Estimates for ideal, clean interfaces

ML-estimated r²SCAN+rVV10 predicts that orthorhombic PtGe2(101) deposited on α-Ta(110) has a work of separation of 3.8 J/m².
ML-estimated r²SCAN+rVV10 gives tetragonal VNi3(112) deposited on cubic NiAl(110) a work of separation of 4.17 J/m².
ML-estimated r²SCAN+rVV10 gives body-centered tetragonal In(101) deposited on tetragonal Bi2O2Te(101) (remark: this method failed a lab check: work of separation) a work of separation of 0.63 J/m².
ML-estimated r²SCAN+rVV10 gives monoclinic YTaO4(001) deposited on tetragonal Cu2ZnGeS4(001) a work of separation of 0.88 J/m².
ML-estimated r²SCAN+rVV10 gives Pm-3m Ni3Si(100) on Pnma BaH2(001) (remark: this method failed a lab check: work of separation) a work of separation of 2 J/m².
ML-estimated r²SCAN+rVV10 gives trigonal PtSe2(0001) deposited on α-Al(100) a work of separation of 0.71 J/m².
ML-estimated r²SCAN+rVV10 predicts that I4/m Hf5Te4(110) on P4/mmm NbIr(101) has a work of separation of 2.04 J/m².
ML-estimated r²SCAN+rVV10 gives cubic Rb2PtCl6(100) deposited on hexagonal perovskite Ba5Nb4O15(0001) a work of separation of 0.33 J/m².